Machine-learning estimates for real and hypothetical materials (not first-principles results).

Crystal	Space group	Theory	Young's modulus [GPa]
NaCa2Al4(CO3)4(OH)8Br	P4/nmm	ML-r2SCAN+rVV10	96
Nd5Se5Si	Pm-3m	ML-r2SCAN	103
IrMnRh4	Cmmm	ML-r2SCAN	371
Au2InSnZn2	C2/m	ML-r2SCAN	44.5
MgNbSe3	P-1	ML-r2SCAN+rVV10	64
Hf4AsS3	P-42m	ML-r2SCAN	145
B6Er2Ir4Mn3	R-3m	ML-r2SCAN	259
Mg7O8Zn	R-3m	ML-r2SCAN+U	299
LaMo6S2Se6	R-3	ML-r2SCAN+rVV10	116
Nb4Si3Ti4	I4/mmm	ML-r2SCAN	164
AsN10Ti9WZr3	Pm	ML-r2SCAN	351
CsNiRhSi3Ta3	Immm	ML-r2SCAN	103
Al4GaMo	P6_322	ML-r2SCAN	255
Mn4Rh2Sb3	Amm2	ML-r2SCAN	97
F6RaRh	R-3m	ML-r2SCAN	53
C2CaCo	Cc	ML-r2SCAN	163
CrGe2Ni	P2_1	ML-r2SCAN	159
GaSc2Te	C2/m	ML-r2SCAN	102
AlAs4	P41212	ML-r2SCAN	89
Ag4Al7La4Sc	P2/m	ML-r2SCAN	87
ErP2	P2_1/c	ML-r2SCAN	151
Mn4SbTa5	I4/mmm	ML-r2SCAN	207
InO8TaZr2	C2/m	ML-r2SCAN	221
H3NO7P2Si	P3	ML-r2SCAN+rVV10	82
Ra2NaSrS3	Cm	ML-r2SCAN	48.9
MgO6PtTe	P312	ML-r2SCAN+rVV10	190
Zr3Fe16Co6NiIr2	Pmm2	ML-r2SCAN	197
CaCo3Ge3P3	C2/m	ML-r2SCAN+rVV10	211
Hf5AgSb3	P63/mcm	ML-r2SCAN	163
As4BeCa6CsKSi2	Cm	ML-r2SCAN	47.8
Ca7NiO8	R-3m	ML-r2SCAN+U	198
Cd2O6RhSc	P2_1/c	ML-r2SCAN	187